Surrogate-model predictions

NbB2(10-11)/BaSe(100) stack
functional: ML-estimated r2SCAN+rVV10
remark: this method failed a lab check: work of separation
W_sep: 0.8 J/m2